Estimated by a model fitted to DFT

## zinc-blende GaSb, Re_Ga-O_i complex
estimated HSE06 results
defect-pair binding energy for Re_Ga(0) + O_i(0) → Re_Ga–O_i(0): 0.27 eV

## bixbyite In2O3, first-neighbour pair formed by the Ca_In substitutional defect and a single N interstitial
ML-estimated HSE06 results
energy released by the reaction Ca_In(-1) + N_i(+2) → Ca_In–N_i(+1): 1.41 eV

## Hf0.5Zr0.5O2 in hafnia's polar orthorhombic form, with Hf and Zr in alternate (001) planes, first-neighbour pair formed by one Re atom in place of a host Zr atom and As substituting for Zr
surrogate HSE06 results
reaction energy gain for As_Zr(-1) + Re_Zr(+1) → As_Zr–Re_Zr(0): 0.33 eV

## polar orthorhombic HfO2, K_Hf substitution paired with interstitial H
ML-estimated HSE06 results
binding energy (positive if they attract) (Fermi level at mid-gap): 0.97 eV

## cubic GaAs, Ge on Ga's site next to Ge on Ga's site
surrogate HSE06 results
binding energy (positive if they attract) (between neutral defects): -0.29 eV

## rutile GeO2, Ta atom occupying a Ge site paired with a Cl interstitial
ML-HSE06 results
pair binding energy for a Fermi level at the valence band's top: -0.29 eV

## 4H-SiC (space group P63mc), Te on Si's site next to interstitial H
ML-estimated HSE06 results
neutral binding energy: 2.07 eV

## bulk 2H-WS2, Ba at a W site beside B replacing a W atom
ML-predicted HSE06 results
binding energy of the neutral pair: 2.06 eV

## periclase (MgO), interstitial C next to interstitial Mn
ML-estimated HSE06 results
binding energy when E_F lies at the valence band's top: -4.92 eV

## wurtzite AlN, single C interstitial next to Na at an interstitial site
surrogate HSE06 results
pair binding energy at total charge +3: -0.69 eV

## alpha-quartz SiO2, complex of a single Zn atom replacing Si and the V_Si defect at nearest-neighbour separation
estimated HSE06 results
Fermi-level-dependent binding energy at the valence band's top: 2.87 eV

## monoclinic ZrO2, Ca on Zr's site next to Mo on Zr's site
ML-HSE06 results
binding energy (positive if they attract) (Ca_Zr(0) + Mo_Zr(+2) → Ca_Zr–Mo_Zr(+2)): 0.28 eV

## zircon-type HfSiO4, Ag substituting for Hf paired with C in place of one Si atom
ML-HSE06 results
neutral complex dissociation energy: 1.45 eV

## cubic BN, 1NN complex of C at a site normally held by B with Zr on the B sublattice
ML-estimated HSE06 results
neutral binding energy: 1.92 eV

## zircon (ZrSiO4), Ba substituting for Si in the first coordination shell of Y on the Zr sublattice
surrogate HSE06 results
association energy for Ba_Si(+2) + Y_Zr(0) → Ba_Si–Y_Zr(+2): 0.55 eV

## diamond, complex of a single Cr interstitial and the Cr_i defect at nearest-neighbour separation
surrogate HSE06 results
binding energy (positive if they attract) (between neutral defects): 3.58 eV

## α-Al2O3, one Fe atom in place of a host Al atom directly beside Ge at a site normally held by Al
ML-HSE06 results
fixed-charge binding energy for Fe_Al(-1) + Ge_Al(-1) → Fe_Al–Ge_Al(-2): -0.19 eV

## diamond cubic Si, arsenic in place of one silicon atom next to palladium in place of one silicon atom
ML-estimated HSE06 results
binding energy with pair and constituents neutral: 1.06 eV

## β-Ga2O3, interstitial Ga atom in the first coordination shell of Li on the Ga sublattice
ML-estimated HSE06 results
binding energy of the complex formed via Li_Ga(0) + Ga_i(+3) → Li_Ga–Ga_i(+3): 2.19 eV

## rutile SnO2, Si on Sn's site next to interstitial Sn
surrogate HSE06 results
binding energy (positive if they attract) (Fermi level at the valence band's top): 1.23 eV

## wurtzite ZnO, N on O's site next to Nb on Zn's site
ML-predicted HSE06 results
neutral binding energy: 2.31 eV

## wurtzite GaN, C interstitial paired with interstitial N
ML-estimated HSE06 results
energy gain upon C_i(0) + N_i(+1) → C_i–N_i(+1): 2.82 eV

## SiGe, ordered as zinc blende (the real alloy is random), Zr_Si substitutional defect immediately neighbouring a single Pt atom replacing Si
ML-estimated HSE06 results
pair binding energy (Pt_Si(-2) + Zr_Si(0) → Pt_Si–Zr_Si(-2)): 0.1 eV

## diamond-cubic Ge, Ba substituting for Ge next to Al at a site normally held by Ge
ML-estimated HSE06 results
binding energy of the pair in charge state 0: 0.92 eV

## cuprite Cu2O, first-neighbour pair formed by Sb on the Cu sublattice and Al on the Cu sublattice
surrogate HSE06 results
binding energy for Al_Cu(+1) + Sb_Cu(+1) → Al_Cu–Sb_Cu(+2): 0.01 eV

## bixbyite Y2O3, Be interstitial paired with a Fe atom at an interstitial site
ML-HSE06 results
binding energy for Be_i(0) + Fe_i(-1) → Be_i–Fe_i(-1): 0.37 eV

## wurtzite BeO, nearest-neighbour pair of one As atom in place of a host Be atom and the Ga-on-Be substitution
estimated HSE06 results
binding energy of the pair in charge state 0: 1.06 eV

## molybdenite (MoS2) (space group P63/mmc), Ge at a site normally held by Mo adjacent to one Fe atom in place of a host Mo atom
estimated HSE06 results
neutral complex dissociation energy: -0.08 eV

## CuAu-I ordered InGaAs2, Br at an As site next to a Sn atom occupying an In site, an ordered alloy
ML-estimated HSE06 results
binding energy of the +1 complex: -0.23 eV

## sphalerite (ZnS), F on S's site next to Ta on Zn's site
ML-HSE06 results
binding energy (positive if they attract) (F_S(-1) + Ta_Zn(+1) → F_S–Ta_Zn(0)): 1.18 eV

## zinc-blende GaP (space group F-43m), Fe at an interstitial site and one Ti atom in place of a host Ga atom on neighbouring sites
surrogate HSE06 results
binding energy at E_F = the conduction band's bottom: 0.41 eV

## InGaZnO4 (space group P2/m), Ca on the Zn site beside a Ba_Ga substitution, an ordered alloy
ML-estimated HSE06 results
binding energy (positive if they attract) (between neutral defects): 0.18 eV